{"formula": "Li8N2Se", "sg": "I41md", "case": "Fe substituting for Li (FeLi), in the growth regime where the defect forms most readily", "xc": "ML-r²SCAN with HSE06 band edges", "remark": "further charges may be stable", "formation energy with Fermi level in mid gap [eV]": 1.0}
{"formula": "Ge(TeO3)2", "sg": "P21/c", "case": "In substituting for Ge (InGe), in the growth regime where the defect forms most readily", "xc": "ML-r²SCAN with HSE06 band edges", "remark": "further charges may be stable", "formation energy with Fermi level in mid gap [eV]": 0.5}
{"formula": "C2H6Se2", "sg": "Fdd2", "case": "Pd interstitial defect (Pd_i)", "xc": "an ML model of the study of a defect (r²SCAN, against HSE06's band edges)", "remark": "further charges may be stable", "defect's formation energy in mid-gap, under the growth that favours it [eV]": 2.0}
{"formula": "AgMg2InTe4", "sg": "I-42m", "case": "In vacancy, in the growth that favours it most", "xc": "ML-r²SCAN+rVV10 with HSE06 band edges", "remark": "further charges may be stable", "formation energy with Fermi level in mid gap [eV]": 2.3}
{"formula": "Be2Si2BAs2P3", "sg": "P1", "case": "As self-interstitial (As_i), in the growth regime where the defect forms most readily", "xc": "ML-r²SCAN with HSE06 band edges", "remark": "further charges may be stable", "formation energy with Fermi level in mid gap [eV]": 4.8}
{"formula": "BaMgSiS4", "sg": "P21/m", "case": "Ba antisite on the Si site (BaSi), in the growth regime where the defect forms most readily", "xc": "ML-r²SCAN+rVV10 with HSE06 band edges", "remark": "further charges may be stable", "formation energy with Fermi level in mid gap [eV]": 3.3}
{"formula": "ScNbO4", "sg": "Pnc2", "case": "N on O's site, in the growth that favours it most", "xc": "ML-r²SCAN with HSE06 band edges", "remark": "further charges may be stable", "formation energy with Fermi level in mid gap [eV]": 2.1}
{"formula": "MgZnTe2", "sg": "P-4m2", "case": "Au on Zn's site", "xc": "an ML model of the study of a defect (r²SCAN+rVV10, against HSE06's band edges)", "remark": "further charges may be stable", "defect's formation energy in mid-gap, under the growth that favours it [eV]": 0.5}
{"formula": "olivine-type Mg2GeS4", "case": "Ge antisite on the Mg site (GeMg), in the growth regime where the defect forms most readily", "xc": "ML-r²SCAN with HSE06 band edges", "remark": "further charges may be stable", "formation energy with Fermi level in mid gap [eV]": 0.7}
{"formula": "ZnBeS2", "sg": "Pna21", "case": "P substituting for S (PS)", "xc": "an ML model of the study of a defect (r²SCAN+rVV10, against HSE06's band edges, with one trapped carrier's self-interaction removed)", "remark": "further charges may be stable", "defect's formation energy in mid-gap, under the growth that favours it [eV]": 0.5}
{"formula": "RbNa2NbO4", "sg": "P21/m", "case": "Nb vacancy (VNb), in the growth regime where the defect forms most readily", "xc": "ML-r²SCAN with HSE06 band edges", "remark": "further charges may be stable", "formation energy with Fermi level in mid gap [eV]": 3.7}
{"formula": "In2GaAlP4", "sg": "Pc", "case": "O substituting for P (OP)", "xc": "an ML model of the study of a defect (r²SCAN+rVV10, against HSE06's band edges)", "remark": "further charges may be stable", "defect's formation energy in mid-gap, under the growth that favours it [eV]": 2.7}
{"formula": "Li2In2Se3Te", "sg": "C2", "case": "Li vacancy (VLi), in the growth regime where the defect forms most readily", "xc": "ML-r²SCAN+rVV10 with HSE06 band edges", "remark": "further charges may be stable", "formation energy with Fermi level in mid gap [eV]": 0.7}
{"formula": "TlAg3F6", "sg": "P21/c", "case": "Tl self-interstitial (Tl_i), in the growth regime where the defect forms most readily", "xc": "ML-r²SCAN+rVV10 with HSE06 band edges", "remark": "further charges may be stable", "formation energy with Fermi level in mid gap [eV]": 0.8}
{"formula": "CdAlAsSe", "sg": "R3m", "case": "Br substituting for Se (BrSe)", "xc": "an ML model of the study of a defect (r²SCAN+rVV10, against HSE06's band edges)", "remark": "further charges may be stable", "defect's formation energy in mid-gap, under the growth that favours it [eV]": 0.3}
{"formula": "KNa2BO3", "sg": "Pmmn", "case": "H substituting for O (HO), in the growth regime where the defect forms most readily", "xc": "ML-r²SCAN with HSE06 band edges", "remark": "further charges may be stable", "formation energy with Fermi level in mid gap [eV]": 1.5}
{"formula": "ScY7O12", "sg": "C2/c", "case": "O self-interstitial (O_i), in the growth regime where the defect forms most readily", "xc": "ML-r²SCAN with HSE06 band edges", "remark": "further charges may be stable", "formation energy with Fermi level in mid gap [eV]": 0.3}
{"formula": "Ga4AsP3", "sg": "P-43m", "case": "H interstitial defect (H_i), in the growth regime where the defect forms most readily", "xc": "ML-r²SCAN with HSE06 band edges", "remark": "further charges may be stable", "formation energy with Fermi level in mid gap [eV]": 2.2}
{"formula": "La3O4F", "sg": "P-1", "case": "Cl substituting for O (ClO), in the growth regime where the defect forms most readily", "xc": "ML-r²SCAN with HSE06 band edges", "remark": "further charges may be stable", "formation energy with Fermi level in mid gap [eV]": 0.0}
{"formula": "SrHfS3", "sg": "Pnma", "case": "Hf self-interstitial (Hf_i), in the growth regime where the defect forms most readily", "xc": "ML-r²SCAN with HSE06 band edges", "remark": "further charges may be stable", "formation energy with Fermi level in mid gap [eV]": -0.1}
{"formula": "InCrO4Cl", "sg": "C2/m", "case": "Cu on In's site, in the growth that favours it most", "xc": "ML-r²SCAN with HSE06 band edges", "remark": "further charges may be stable", "formation energy with Fermi level in mid gap [eV]": 1.4}
{"formula": "Na7U2Cu2S9", "sg": "P21", "case": "S vacancy, in the growth that favours it most", "xc": "ML-r²SCAN+rVV10 with HSE06 band edges", "remark": "further charges may be stable", "formation energy with Fermi level in mid gap [eV]": 2.1}
{"formula": "As4(P2Se6)3", "sg": "P21/c", "case": "N on Se's site, in the growth that favours it most", "xc": "ML-r²SCAN+rVV10 with HSE06 band edges", "remark": "further charges may be stable", "formation energy with Fermi level in mid gap [eV]": 1.9}
{"formula": "SnTiS3", "sg": "P21/c", "case": "S antisite on the Ti site (STi), in the growth regime where the defect forms most readily", "xc": "ML-r²SCAN+rVV10 with HSE06 band edges", "remark": "further charges may be stable", "formation energy with Fermi level in mid gap [eV]": 2.0}